Estimates, from a fitted model

Columns: ML-estimated static dielectric constant; ML-estimated average atomic volume [Å^3]
Sr2YB5Se11: 11.1 22.9
P21/c Ce2MgZnO6: 22.5 12.09
ErSbO4: 13.3 12.51
Zr0.99Hf0.01Br3.23: 8.1 31.4
InNi2BO5: 10.4 9.98
Rb2PdI2N2O4: 5.4 23.6
La2Sn2SiO9: 14.7 13.49
Cs2MnF4: 7.4 20.1